Learned estimates of DFT results for known or invented materials:

compound; symmetry; method; remark; result
Br2Cu2S (010); C2/m; ML-r2SCAN+rVV10; -; work function 5.74 eV
K3Sr2TaO6; Fddd; ML-r2SCAN meta-GGA; -; modulus of rigidity (G) 42.0 GPa
interface of Sr0.5Pb0.5ZrO3 with Ca0.5Pb0.5Sn0.75Ge0.25O3 grown on SrTiO3(001); -; an ML model of a dielectric-dependent hybrid with spin–orbit coupling; this method failed a lab check; barrier height for electrons going from the first layer to the second layer -1.30 eV
B8CrOs3; P63/mmc; ML-r2SCAN meta-GGA; -; room-temperature resistivity 10.0 uOhm cm
Mn15Sb4Si2V5Zn6; Cmmm; ML-GGA-PBEsol; -; bulk modulus B 166 GPa
Fm-3m SrSe(100)/R-3 MgTiO3(0001) junction; -; ML-r2SCAN+rVV10; this method failed a lab check; work of separation per unit area 0.84 J m-2
Pm-3m TlBr(110)/Pmn21 Cu2ZnSiS4(010) junction; -; ML-r2SCAN+rVV10; this method failed a lab check; work of separation per unit area 0.40 J m-2
I41md TaP(001)/F-43m BeS(110) junction; -; ML-r2SCAN+rVV10; this method failed a lab check; work of separation per unit area 2.12 J m-2
H4MnO8P2; C2/c; ML-r2SCAN+U; -; m_e* 0.52 m0
melt-quenched amorphous arsenic-tellurium-selenium (26 at.% As, 65 at.% Te and 9 at.% Se); -; ML-r2SCAN+rVV10; a learned potential made the glass; Young's modulus (Y) 18.7 GPa
La3MgNi3; Cmcm; ML-GGA-PBEsol; -; predicted VBM–CBM gap 0.00 eV
BaIn2O7Sb2 (0001); R32; ML-r2SCAN meta-GGA; -; E_vac − E_VBM 4.75 eV